{"compound": "Ba5AsP2ClO12", "space_group": "P-4m2", "method": "ML-DFT-r2SCAN", "effective mass of electrons in the (001) plane [mₑ]": 0.81}
{"compound": "barium zinc copper antimonide (Ba₄Zn₂CuSb₇)", "space_group": "Fmmm, #69", "method": "ML-r²SCAN+rVV10", "ρ·λ [×10⁻¹⁶ Ω m²]": 55.8}
{"compound": "V₂AlC (0001) [P6₃/mmc] contact to Ba₃ZrS₅ (001) [I4/mcm], coincidence cell 2", "method": "ML-r²SCAN+rVV10 with HSE06 band edges", "remark": "this method failed a lab check", "Schottky barrier Φ_p [eV]": 2.05}
{"compound": "V₂AlC (0001) [P6₃/mmc] on top of ZnS (100) [F4̄3m], coincidence cell 2", "method": "ML-r²SCAN+rVV10", "closest atomic contact across the interface [angstrom]": 2.33}
{"compound": "Ca₂Zn₂Sn₃ intermetallic", "space_group": "C2/m, #12", "method": "ML-DFT-r2SCAN", "CIE L*": 81.2}
{"compound": "Ni5Zn6", "space_group": "Immm", "method": "ML-DFT-r2SCAN", "CIE L*": 80.7}
{"compound": "Sr₇GeN₆", "space_group": "Pbcn, #60", "method": "ML-r²SCAN+SOC", "valence-band spin splitting Δ_v [meV]": 0.00}
{"compound": "Sr₂CaCuCr₂F₁₄", "space_group": "C2/c, #15", "method": "ML-DFT-HSE06", "index of refraction": 1.510}